Machine-learning estimates for known or invented materials:

[ML-DFT (r2SCAN)] Ti3Pt20B6 (Fm-3m, #225), single Pt ↔ Ti site swap, charge: 0: defect formation energy E_form of a closely spaced antisite pair = 1.31 eV
[ML-DFT (r2SCAN)] Hf3AlN (Pm-3m, #221), single Al ↔ Hf site swap, charge: 0: defect formation energy E_form of a closely spaced antisite pair = 1.48 eV
[ML-r2SCAN+rVV10 with HSE06 band edges] tetragonal Ca4As2O(101) with a hexagonal Dy(10-10) overlayer, lattice match 3 (remark: this method failed a lab check; 4f levels left out): Schottky barrier to the conduction band = 0.19 eV
[ML-DFT (r2SCAN)] Ca2Mg2SnSi (P4mm): hole mass = 0.310 m_e
[ML-DFT (r2SCAN)] film of Ta3Ti on a-Al2O3 (remark: a learned potential made the glass; this method failed a lab check): effective work function of the metal on the dielectric = 3.79 eV
[ML-r2SCAN with HSE06 band edges] YIn3/N-terminated diamond(111) stack (remark: this method failed a lab check): Schottky barrier to the conduction band = 0.78 eV
[ML-r2SCAN, quasi-harmonic to first order] Ni2GeO4 (Pnma): mean linear thermal expansion coefficient at 300 K from r2SCAN = 8.0 ppm/K
[ML-DFT (r2SCAN)] Zr4C2Bi (R-3m, #166): estimated electronic band gap = 0.00 eV